* Zn26GeS27 (F-43m), S on Ge's site, in the growth that favours it most: ML-r2SCAN+rVV10 with HSE06 band edges (remark: further charges may be stable) formation energy with Fermi level in mid gap 1.69 eV
* MnMgVO4 (Cmcm), Fe on Mg's site, in the growth that favours it most: ML-r2SCAN with HSE06 band edges (remark: further charges may be stable) formation energy with Fermi level in mid gap 0.42 eV
* ordered BeTe0.25Se0.75 (I-42m, No. 121), sulfur at the selenium position: an ML model of the study of a defect (r2SCAN+rVV10, against HSE06's band edges) (remark: further charges may be stable) defect's formation energy in mid-gap, under the growth that favours it 0.20 eV
* Sr3Zn2O5 (Ccce), interstitial H: an ML model of the study of a defect (r2SCAN, against HSE06's band edges) (remark: further charges may be stable) defect's formation energy in mid-gap, under the growth that favours it 0.45 eV
* spinel MgAl2Se4, selenium vacancy defect, defect formation energy minimized over growth conditions: ML-r2SCAN with HSE06 band edges (remark: further charges may be stable) formation energy with Fermi level in mid gap 1.20 eV
* Zn2Sn2As3P (C2), Y on Sn's site, in the growth that favours it most: ML-r2SCAN+rVV10 with HSE06 band edges (remark: further charges may be stable) formation energy with Fermi level in mid gap 2.04 eV
* ordered BeSn0.5Ge0.5As2 (I-4, No. 82), dysprosium at the tin position, defect formation energy minimized over growth conditions: ML-r2SCAN with HSE06 band edges (remark: further charges may be stable) formation energy with Fermi level in mid gap 2.14 eV
* Ca1 Ge1 O5 Ti1 (C2/c, No. 15), calcium vacancy defect: an ML model of the study of a defect (r2SCAN, against HSE06's band edges) (remark: further charges may be stable) defect's formation energy in mid-gap, under the growth that favours it 1.93 eV
* Ag1 Be2 Sc1 Se4 (I-42m, No. 121), silver on the beryllium site, defect formation energy minimized over growth conditions: ML-r2SCAN+rVV10 with HSE06 band edges (remark: further charges may be stable) formation energy with Fermi level in mid gap -0.22 eV
* gallium(III) nitride (GaN) (F-43m, No. 216), manganese at the gallium position, defect formation energy minimized over growth conditions: ML-r2SCAN with HSE06 band edges (remark: further charges may be stable) formation energy with Fermi level in mid gap 1.24 eV
* In1 Lu3 Se6 (R3, No. 146), lutetium self-interstitial, defect formation energy minimized over growth conditions: ML-r2SCAN with HSE06 band edges (remark: further charges may be stable) formation energy with Fermi level in mid gap 0.62 eV
* ordered GeTe0.5Se0.5 (Pm, No. 6), hydrogen interstitial: an ML model of the study of a defect (r2SCAN+rVV10, against HSE06's band edges) (remark: further charges may be stable) defect's formation energy in mid-gap, under the growth that favours it 1.33 eV
* Ni3 O9 Sr4 (P321, No. 150), iron at the nickel position, defect formation energy minimized over growth conditions: ML-r2SCAN with HSE06 band edges (remark: further charges may be stable) formation energy with Fermi level in mid gap 0.10 eV
* Fr1 S5 Si1 Ta1 (P-1, No. 2), fluorine at the francium position, defect formation energy minimized over growth conditions: ML-r2SCAN+rVV10 with HSE06 band edges (remark: further charges may be stable) formation energy with Fermi level in mid gap 1.28 eV
* Be1 S5 Zn4 (I-4m2, No. 119), manganese at the zinc position, defect formation energy minimized over growth conditions: ML-r2SCAN with HSE06 band edges (remark: further charges may be stable) formation energy with Fermi level in mid gap -0.02 eV
* GeO (Pca21), Co on Ge's site, in the growth that favours it most: ML-r2SCAN+rVV10 with HSE06 band edges (remark: further charges may be stable) formation energy with Fermi level in mid gap 1.55 eV
* Ca1 O5 Te2 (P2_1/c, No. 14), nitrogen at the tellurium position, defect formation energy minimized over growth conditions: ML-r2SCAN with HSE06 band edges (remark: further charges may be stable) formation energy with Fermi level in mid gap 3.33 eV
* palmierite-type barium orthophosphate, lanthanum at the barium position, defect formation energy minimized over growth conditions: ML-r2SCAN with HSE06 band edges (remark: further charges may be stable) formation energy with Fermi level in mid gap -0.14 eV
* Mg2GeO4 (Pnma), At on O's site, in the growth that favours it most: ML-r2SCAN with HSE06 band edges (remark: further charges may be stable) formation energy with Fermi level in mid gap 3.19 eV
* orthorhombic calcium tin oxide, oxygen vacancy defect, defect formation energy minimized over growth conditions: ML-r2SCAN with HSE06 band edges (remark: further charges may be stable) formation energy with Fermi level in mid gap 0.29 eV
* KLiMgTe2 (P2/m), Al on Mg's site, in the growth that favours it most: ML-r2SCAN with HSE06 band edges (remark: further charges may be stable) formation energy with Fermi level in mid gap 0.33 eV
* magnesium ditelluride (MgTe2) (Pa-3, No. 205), bromine at the tellurium position, defect formation energy minimized over growth conditions: ML-r2SCAN+rVV10 with HSE06 band edges (remark: further charges may be stable) formation energy with Fermi level in mid gap 1.10 eV
* Mg3ZnO4 (P4/mmm), F on O's site, in the growth that favours it most: ML-r2SCAN with HSE06 band edges (remark: further charges may be stable) formation energy with Fermi level in mid gap 0.42 eV
* arsenic tritelluride (As2Te3) (R-3m, No. 166), hydrogen interstitial: an ML model of the study of a defect (r2SCAN+rVV10, against HSE06's band edges) (remark: further charges may be stable) defect's formation energy in mid-gap, under the growth that favours it 1.48 eV
* O5 Si1 Sn1 Sr1 (C2/c, No. 15), tin vacancy defect, defect formation energy minimized over growth conditions: ML-r2SCAN with HSE06 band edges (remark: further charges may be stable) formation energy with Fermi level in mid gap 5.91 eV
* Ag2 Cr2 S6 Sn1 (C2/m, No. 12), silver vacancy defect, defect formation energy minimized over growth conditions: ML-r2SCAN+rVV10 with HSE06 band edges (remark: further charges may be stable) formation energy with Fermi level in mid gap 0.35 eV
* Ga2 Se2 Te1 (I4_1md, No. 109), fluorine at the selenium position, defect formation energy minimized over growth conditions: ML-r2SCAN+rVV10 with HSE06 band edges (remark: further charges may be stable) formation energy with Fermi level in mid gap 1.58 eV
* Ag1 Cd2 Ga1 S4 (Pmn2_1, No. 31), copper at the silver position, defect formation energy minimized over growth conditions: ML-r2SCAN with HSE06 band edges (remark: further charges may be stable) formation energy with Fermi level in mid gap 0.12 eV
* Cd2 Hg1 S1 Se2 (Cmc2_1, No. 36), lanthanum at the mercury position, defect formation energy minimized over growth conditions: ML-r2SCAN+rVV10 with HSE06 band edges (remark: further charges may be stable) formation energy with Fermi level in mid gap 0.93 eV
* Y2Se3 (Fddd), N on Se's site, in the growth that favours it most: ML-r2SCAN with HSE06 band edges (remark: further charges may be stable) formation energy with Fermi level in mid gap 1.59 eV
* Ni2 O6 Sc1 Ta1 (Fm-3m, No. 225), tantalum vacancy defect, defect formation energy minimized over growth conditions: ML-r2SCAN with HSE06 band edges (remark: further charges may be stable) formation energy with Fermi level in mid gap 3.53 eV
* Ca1 Nb1 O4 (P-1, No. 2), titanium at the niobium position: an ML model of the study of a defect (r2SCAN, against HSE06's band edges, with one trapped carrier's self-interaction removed) (remark: further charges may be stable) defect's formation energy in mid-gap, under the growth that favours it -0.67 eV